Estimates, from a fitted model

Columns: ML-estimated modulus of compression [GPa]; ML-estimated formation enthalpy [eV/atom]; ML-estimated melting point [K]
RbMgF4 | 38.3, -3.1, 814
LaMn0.87Ga0.13O3 | 141, -3.0, 1993
CsCu5V2BrS10 | 33.0, -0.71, 1092
AgScTe2 | 46.8, -0.9, 1322
BaHgSbF | 43.6, -1.8, 1113
NiPtO2 | 221, -0.9, 1779
Hf2Fe2O7 | 193, -2.8, 2036
SiCu0.0037B0.0112C1.017 | 209, -0.33, 2659
Sn3Ga4 | 53, -0.03, 447
EuCu4Ag | 89, -0.15, 1152
LuHO2 | 106, -2.9, 1680
Al4O3 | 138, -2.4, 1661
Te2Cd3 | 36.5, -0.30, 901
Cs2TaI2Br5 | 9.8, -1.4, 821
Tl4SnO3 | 23.5, -0.8, 835
TiZrIrC | 206, -0.9, 2266
Mn0.3Ni0.7O (space group Fm-3m) | 174, -1.5, 1944
BeAlF5 | 47.3, -3.8, 936
ZnGeO3 (zinc metagermanate) | 195, -1.9, 1595
Ba3Ta2Ti2Mo6O30 | 65, -2.6, 1433
Cd0.67Zn0.33S | 65, -0.9, 1584
Hf4N3 | 237, -1.7, 2946
CrGa2 | 90, -0.12, 1029
Nb4O13PtSr2 | 132, -2.8, 1722